film of α-Pt2Si(112) on cubic BN(100)
functional: ML-r2SCAN+rVV10
remark: this method failed a lab check
work per unit area to separate the interface into two free surfaces: 2.30 J m⁻²

film of cubic CeO2(111) on rhombohedral MoS2(0001), coincidence cell 2
functional: ML-r2SCAN+rVV10
remark: this method failed a lab check
work per unit area to separate the interface into two free surfaces: 0.38 J m⁻²

Pm-3m KZnF3(110) on R-3m RbHoO2(10-11)
functional: ML-r2SCAN+rVV10
remark: this method failed a lab check
work per unit area to separate the interface into two free surfaces: 0.90 J m⁻²

film of bcc Na(110) on cubic NbN(100), coincidence cell 2
functional: ML-r2SCAN+rVV10
remark: this method failed a lab check
work per unit area to separate the interface into two free surfaces: 0.76 J m⁻²

film of WC-type MoP(10-11) on rhombohedral NaInSe2(10-14)
functional: ML-r2SCAN+rVV10
remark: this method failed a lab check
work per unit area to separate the interface into two free surfaces: 1.43 J m⁻²

P42/mnm SnO2(100) on P-4m2 AlInP2(100) [zincblende (110)]
functional: ML-r2SCAN+rVV10
remark: this method failed a lab check
work per unit area to separate the interface into two free surfaces: 1.68 J m⁻²

Pm-3m ErMg(110) on Fm-3m Cu(100), fit 2
functional: ML-r2SCAN+rVV10
remark: this method failed a lab check
work per unit area to separate the interface into two free surfaces: 2.92 J m⁻²

I-42d CuGaS2(110) on R-3m NaHF2(01-12)
functional: ML-r2SCAN+rVV10
remark: this method failed a lab check
work per unit area to separate the interface into two free surfaces: 0.39 J m⁻²

film of cubic Cu3NbSe4(110) on cubic Ge(110)
functional: ML-r2SCAN+rVV10
remark: this method failed a lab check
work per unit area to separate the interface into two free surfaces: 0.93 J m⁻²

film of hexagonal Ti(0001) on rhombohedral Cs2O(0001)
functional: ML-r2SCAN+rVV10
remark: this method failed a lab check
work per unit area to separate the interface into two free surfaces: 0.44 J m⁻²

film of cubic CaO(100) on orthorhombic YAlO3(100)
functional: ML-r2SCAN+rVV10
remark: this method failed a lab check
work per unit area to separate the interface into two free surfaces: 0.98 J m⁻²

film of bcc Na(110) on trigonal SiO2(10-11), coincidence cell 2
functional: ML-r2SCAN+rVV10
remark: this method failed a lab check
work per unit area to separate the interface into two free surfaces: 2.12 J m⁻²

film of hexagonal BN(0001) on orthorhombic CsS(010), coincidence cell 2
functional: ML-r2SCAN+rVV10
remark: this method failed a lab check
work per unit area to separate the interface into two free surfaces: 0.25 J m⁻²

P63/mmc PtSb(10-10) on P-6m2 InSe(0001)
functional: ML-r2SCAN+rVV10
remark: this method failed a lab check
work per unit area to separate the interface into two free surfaces: 0.28 J m⁻²

I-42d CuInS2(110) on Pnma YFeO3(100)
functional: ML-r2SCAN+rVV10
remark: this method failed a lab check
work per unit area to separate the interface into two free surfaces: 1.18 J m⁻²

R-3c Ga2O3(0001) on Fm-3m MgS(100)
functional: ML-r2SCAN+rVV10
remark: this method failed a lab check
work per unit area to separate the interface into two free surfaces: 1.19 J m⁻²

I4/mmm KrF2(101) on P-3m1 HfS2(0001)
functional: ML-r2SCAN+rVV10
remark: this method failed a lab check
work per unit area to separate the interface into two free surfaces: 0.18 J m⁻²

Pm-3m HoHg(111) on P41212 TeO2(100)
functional: ML-r2SCAN+rVV10
remark: this method failed a lab check
work per unit area to separate the interface into two free surfaces: 4.92 J m⁻²

film of hexagonal ZnO(10-10) on cubic NaBr(100)
functional: ML-r2SCAN+rVV10
remark: this method failed a lab check
work per unit area to separate the interface into two free surfaces: 0.67 J m⁻²

P6/mmm ZrB2(10-11) on P6/mmm ZrB2(0001)
functional: ML-r2SCAN+rVV10
remark: this method failed a lab check
work per unit area to separate the interface into two free surfaces: 4.91 J m⁻²

film of cubic LiI(110) on orthorhombic Sr2Ta2O7(010)
functional: ML-r2SCAN+rVV10
remark: this method failed a lab check
work per unit area to separate the interface into two free surfaces: 0.70 J m⁻²

Fm-3m ErAs(100) on P63/mmc MoS2(0001)
functional: ML-r2SCAN+rVV10
remark: this method failed a lab check
work per unit area to separate the interface into two free surfaces: 0.45 J m⁻²

film of bct Pa(110) on cubic PtP2(100)
functional: ML-r2SCAN+rVV10
remark: this method failed a lab check
work per unit area to separate the interface into two free surfaces: 3.47 J m⁻²

film of orthorhombic Ti9Se2(010) on tetragonal Ca2ZnN2(001)
functional: ML-r2SCAN+rVV10
remark: this method failed a lab check
work per unit area to separate the interface into two free surfaces: 1.51 J m⁻²

film of tetragonal Ta2Si(112) on trigonal GeO2(10-10)
functional: ML-r2SCAN+rVV10
remark: this method failed a lab check
work per unit area to separate the interface into two free surfaces: 3.60 J m⁻²

film of rhombohedral Ba3W2O9(11-23) on palmierite-type Ba3V2O8(01-12), coincidence cell 2
functional: ML-r2SCAN+rVV10
remark: this method failed a lab check
work per unit area to separate the interface into two free surfaces: 0.99 J m⁻²

P3121 BeF2(10-10) on Pmc21 AlGaN2(100) [wurtzite (11-20)]
functional: ML-r2SCAN+rVV10
remark: this method failed a lab check
work per unit area to separate the interface into two free surfaces: 2.22 J m⁻²

film of hexagonal Ni3N(0001) on monoclinic As2Te3(201), coincidence cell 2
functional: ML-r2SCAN+rVV10
remark: this method failed a lab check
work per unit area to separate the interface into two free surfaces: 2.16 J m⁻²

film of monoclinic Pt6Si5(001) on hexagonal MoTe2(0001)
functional: ML-r2SCAN+rVV10
remark: this method failed a lab check
work per unit area to separate the interface into two free surfaces: 0.80 J m⁻²

film of cubic TiN(100) on tetragonal MnO2(101)
functional: ML-r2SCAN+rVV10
remark: this method failed a lab check
work per unit area to separate the interface into two free surfaces: 3.19 J m⁻²

film of B2 YAg(100) on rhombohedral LaCuO2(01-12), coincidence cell 2
functional: ML-r2SCAN+rVV10
remark: this method failed a lab check
work per unit area to separate the interface into two free surfaces: 1.89 J m⁻²

I41/amd HfSiO4(100) on P-3m1 CaMg2Sb2(0001)
functional: ML-r2SCAN+rVV10
remark: this method failed a lab check
work per unit area to separate the interface into two free surfaces: 0.85 J m⁻²